# Neural-network predictions (not first-principles results)

Compound  Space group  System  Method  Remark  Result
Ir24Al10Nb3Ta4  Amm2  -  ML-r2SCAN  -  G 137 GPa
CrAl2Ca4SbO11  Pmmn  -  ML-r²SCAN+U and HSE06  -  ε_inf 3.6
VZn2Cl4  P4122  neutral Vac_Cl defect, μ_Cl at the Cl-rich limit  ML-r2SCAN  -  defect formation enthalpy ΔH_f 3.8 eV
NbDyO4  P2/c  -  ML-r²SCAN, quasi-harmonic to first order  -  α_V/3 at 300 K (r2SCAN) 8 ppm/K
SnZrBi2S6  Cmc21  -  ML-r²SCAN+rVV10  without LO-TO splitting  highest optical phonon frequency at Γ 330 cm⁻¹
non-crystalline YSiMgTiOx (Y:Si:Mg:Ti = 42:26:21:11)  -  -  ML-r2SCAN  a learned potential made the glass  E_form -3.3 eV/atom
(0 0 1)-oriented stannite SnCdCu2Te4 surface  -  from the bulk band edges  ML-r²SCAN+rVV10  -  ionization potential 4.7 eV
Ba3Sb  P21/m  single Ba ↔ Sb site swap, charge: 0  ML-r²SCAN+rVV10  -  energy cost of swapping two nearby atoms 2.1 eV
non-crystalline SiAlScTiOx (Si:Al:Sc:Ti = 40:28:23:9)  -  -  an ML model of a learned potential  -  dens. 2.8 g cm⁻³
(1 0 1)-oriented MgSeS surface  Imma  -  ML-PBEsol  -  surface energy σ 0.4 J/m^2
La  Fm-3m  dilute limit of Mn doping  ML-r2SCAN  -  solution energy E_sol (elemental solute reference) 0.6 eV
MnCaRaSe3  Cmcm  -  ML-r²SCAN+rVV10  -  hole effective mass 3.1 m_0
SiMoSO3  Cmc21  Mo and Si on each other's sites, charge: 0  ML-r²SCAN+rVV10  -  energy cost of swapping two nearby atoms 3.4 eV
non-crystalline Al-Si-O-N (cation ratio Al:Si = 53:47, N/(N+O) = 0.52)  -  -  ML-r²SCAN+rVV10  a learned potential made the glass  elastic modulus (E) 188 GPa
AuYSrS3  P21/m  -  ML-r²SCAN+rVV10  -  static dielectric constant κ 15
Y6ZrSc2B6  P-1  (001) surface  ML-r2SCAN  -  work function 3.3 eV
BiSe2O5(OH) (2L)  -  -  ML-r²SCAN+rVV10  this method failed a lab check  separation work 0.30 J/m^2
monolayer SnO on Mg(0001)  -  -  ML-r²SCAN+rVV10  -  unrelaxed work of adhesion 0.3 J/m^2
cubic HfRu(110)/orthorhombic YCuS2(001) interface  -  -  ML-r²SCAN+rVV10  this method failed a lab check  interface separation energy 1.9 J/m^2
C2/m Al2O3(100) on Pbcn Rh2O3(100)  -  -  ML-r²SCAN+rVV10 with HSE06 band edges  -  valence-band offset (Al2O3 minus Rh2O3) -1.9 eV
(12-30)-oriented SnCs2Ge3O9 surface  P63/m  -  ML-r²SCAN+U  -  surface energy σ 1.0 J/m^2
PbSn0.5Ti0.5O3–YScO3 heterointerface, (001) orientation, at the in-plane lattice constant of GdScO3  -  -  an ML model of a dielectric-dependent hybrid+SOC  this method failed a lab check  valence-band offset (PbSn0.5Ti0.5O3 minus YScO3) 0.8 eV
(1 0 -1)-oriented ThFr2Se3 surface  C2/m  from the bulk band edges  ML-r2SCAN  -  ionization potential 4.6 eV
Pd6Al9YLaBa3  Pmmn  -  ML-PBEsol  -  compression modulus 59 GPa
(10-10)-oriented Li5SbS surface  P63/mmc  -  ML-r2SCAN  -  ionization potential 3.2 eV
PrNi2SbRh3  P63/mmc  -  ML-r2SCAN  -  formation energy -0.5 eV/atom
cubic DyH2(111)/monoclinic Lu2WO6(001) interface  -  -  ML-r²SCAN+rVV10 with HSE06 band edges  this method failed a lab check; 4f levels left out  n-type Schottky barrier height 0.5 eV
Cr2ONS  P3m1  -  ML-HSE06  -  predicted energy gap 0.1 eV
AlBeRb2F7  I4/m  -  ML-r2SCAN  -  static dielectric constant κ 5.5
amorphous B58Si42 oxynitride with 50% N  -  -  ML-r²SCAN+rVV10  a learned potential made the glass  elastic modulus (E) 99 GPa
GaCsBr4  Pnma  -  ML-r²SCAN and r²SCAN+rVV10  -  ε_inf 2.9
(0 0 1)-oriented ordered Hg0.4Cd0.4Zn0.2Se surface  I-4m2  from the bulk band edges  ML-r²SCAN+rVV10  -  ionization potential 5.4 eV